Estimated by a model fitted to DFT

Calculations on TiSi(110) [Pnma] on top of MnPt(001) [P4/mmm] with ML-r2SCAN+rVV10 yield a work of separation per unit area of 3.24 J/m^2.
Calculations on Ta₂N(112̄1̄) [P3̄1m] on top of InPS₄(100) [I4̄] with ML-r2SCAN+rVV10 (remark: this method failed a lab check: work of separation) yield a work of separation per unit area of 2.1 J/m^2.
Calculations on PtGe(101) [Pnma] on top of Ba₂PCl(0001) [R3̄m] with ML-r2SCAN+rVV10 (remark: this method failed a lab check: work of separation) yield a work of separation per unit area of 0.59 J/m^2.
Calculations on P63/mmc GaS(0001) on F-43m GaSb(100) with ML-r2SCAN+rVV10 yield a work of separation per unit area of 0.22 J/m^2.
With ML-r2SCAN+rVV10, we obtain for CoPt(001) [P4/mmm] on top of BeO(101̄0) [P6₃mc] (remark: this method failed a lab check: work of separation) a work of separation per unit area of 1.33 J/m^2.
Calculations on Ni₃P(110) [I4̄] on top of RuAl(100) [Pm3̄m] with ML-r2SCAN+rVV10 yield a work of separation per unit area of 4.65 J/m^2.
With ML-r2SCAN+rVV10, we obtain for HfB₁₂(111) [Fm3̄m] on top of Cu₃Au(111) [Pm3̄m] a work of separation per unit area of 3.76 J/m^2.
With ML-r2SCAN+rVV10, we obtain for ZrCl₂(0001) [R3m] on top of BaSnO₃(110) [Pm3̄m] a work of separation per unit area of 0.38 J/m^2.
With ML-r2SCAN+rVV10, we obtain for SrRuO₃(100) [Pnma] on top of Sb₂S₃(100) [Pnma] (remark: this method failed a lab check: work of separation) a work of separation per unit area of 1.06 J/m^2.
Calculations on ScB₂(101̄1) [P6/mmm] on top of AlInP₂(112) [P4̄m2] [zincblende (110)] with ML-r2SCAN+rVV10 (remark: this method failed a lab check: work of separation) yield a work of separation per unit area of 1.77 J/m^2.
With ML-r2SCAN+rVV10, we obtain for Mg(0001) on Bi₂O₃(1̄01) (remark: this method failed a lab check: a work of adhesion's change between two substrates) an interface separation energy of 1.1 J/m^2.
With ML-r2SCAN+rVV10, we obtain for Al₂O₃(0001) [R3̄c] on top of BaSnF₆(112̄0) [R3̄] a work of separation per unit area of 0.7 J/m^2.
Calculations on MnPt(001) [P4/mmm] on top of Ho(101̄0) [P6₃/mmc] with ML-r2SCAN+rVV10 yield a work of separation per unit area of 3.51 J/m^2.
Calculations on InGaAs₂(100) [P4̄m2] [zincblende (110)] on top of PtS(101) [P4₂/mmc] with ML-r2SCAN+rVV10 yield a work of separation per unit area of 1.17 J/m^2.
With ML-r2SCAN+rVV10, we obtain for NbN(101̄1) [P6̄m2] on top of SrMoO₄(001) [I4₁/a] (remark: this method failed a lab check: work of separation) a work of separation per unit area of 2.35 J/m^2.
With ML-r2SCAN+rVV10, we obtain for Nb(110) on NiSi₂(111) (remark: this method has passed no lab check, and failed one on pairs that react) an interface separation energy of 3.63 J/m^2.
With ML-r2SCAN+rVV10, we obtain for AuSn₄(010) [Ccce] on top of BAs(100) [F4̄3m] (remark: this method failed a lab check: work of separation) a work of separation per unit area of 1.67 J/m^2.
Calculations on TaB₂(101̄1) [P6/mmm] on top of Mg₃Sb₂(101̄1) [P3̄m1] with ML-r2SCAN+rVV10 (remark: this method failed a lab check: work of separation) yield a work of separation per unit area of 1.03 J/m^2.
With ML-r2SCAN+rVV10, we obtain for WSi₂(110) [I4/mmm] on top of In(001) [I4/mmm] a work of separation per unit area of 1.84 J/m^2.
Calculations on I4/mmm TiH2(101) on P4/nmm AcOCl(001) with ML-r2SCAN+rVV10 (remark: this method failed a lab check: work of separation) yield a work of separation per unit area of 0.26 J/m^2.
Calculations on DyH₂(111) [Fm3̄m] on top of Fe₄N(111) [Pm3̄m] with ML-r2SCAN+rVV10 yield a work of separation per unit area of 2.69 J/m^2.
Calculations on LiPb(112̄0) [R3̄m] on top of Ba₃MgNb₂O₉(112̄0) [P3̄m1] with ML-r2SCAN+rVV10 (remark: this method failed a lab check: work of separation) yield a work of separation per unit area of 0.85 J/m^2.
Calculations on TmTl(110) [Pm3̄m] on top of Sm₂O₂S(011̄1) [P3̄m1] with ML-r2SCAN+rVV10 (remark: this method failed a lab check: work of separation) yield a work of separation per unit area of 1.62 J/m^2.
Calculations on InF₃(011̄2) [R3̄c] on top of LaTaO₄(001) [P2₁/c] with ML-r2SCAN+rVV10 yield a work of separation per unit area of 1.2 J/m^2.